Wherever a method is named below, the value is a machine-learned estimate of what it would give, not a calculation or measurement. Some random noise has been added.

Question: For the Pb(001)-on-TaN-ended ε-TaN-type TaN(11-21) interface carrying O at an areal density of 7.6 nm^-2 (remark: this method has passed no lab check, and failed one on pairs that react), what is the work of adhesion (energy per area to part the interface into relaxed surfaces, leaving the impurity where the energy is lower) in estimated r2SCAN+rVV10? Answer: 0.72 J/m².
With estimated r2SCAN, the relaxed separation work (lower of the values for leaving the impurity on the film or on the substrate) for the RuAl(110)/aluminium diboride-type ScB2(10-11) interface after the addition of H at an areal density of 4.8 nm^-2 (remark: not checked against measurements) is 2.31 J/m2.
Going by estimated r2SCAN+rVV10, the interfacial work of separation for an interface holding a sheet density of 8.1e14 H atoms per cm² between Cr(110) and Si2N2O(010) (sinoite structure) (remark: this method failed its lab check) should be 2.31 J/m2.
With exchange and correlation described by estimated r2SCAN, the separation energy per unit area (after relaxation, impurity kept on the side that minimizes the energy) for the Ag(001)/TaSi2(11-21) (C40 structure) stack with Cl at a dose of 1.1e15 cm^-2 between the layers (remark: not checked against measurements) is 0.6 J/m².
The estimated r2SCAN result for the relaxed work of separation (impurity left on the energetically preferred surface) of a film of Au(111) on Nb-ended NbB2(0001) (aluminium diboride structure) with Mg at 12.0 atoms per nm² at the interface (remark: not checked against measurements) is 2.80 J/m².
The estimated r2SCAN+rVV10 result for the separation energy per unit area (after relaxation, impurity kept on the side that minimizes the energy) of Pd(001) deposited over an amount of O equivalent to 0.82 ML on RuO2(100) (rutile structure) (remark: this method has passed no lab check, and failed one on pairs that react) is about 1.8 J/m2.
In estimated r2SCAN, the relaxed adhesion energy (work per area to split the interface, minimized over which surface keeps the impurity) associated with Mo-ended cubic perovskite-type SrMoO3(001) covered first with 6.4 atoms of S per square nanometre and then with Bi(0001) (remark: not checked against measurements) is about 0.06 J/m2.
Estimated r2SCAN | the Pt3Sn(111)-on-PbO(001) (litharge structure) interface carrying N at 3.2 atoms per nm² (remark: not checked against measurements) | work of separation (relaxed, with the impurity staying on whichever surface gives the lower energy) | about 0.28 J/m2
Estimated r2SCAN | an overlayer of Ru(0001) on zircon-type YVO4(100) with Mn impurities at 1.1e15 cm⁻² at the buried interface (remark: not checked against measurements) | film-substrate work of separation (including relaxation, with the impurity remaining on the surface where it is more stable) | about 1.48 J/m2
